Task: estimate the ML-DFT (r2SCAN) result for amorphous La28Mg20B52 (remark: a learned potential made the glass; the modulus is about 15% above a fully relaxed glass's).
Answer: tensile modulus 59 GPa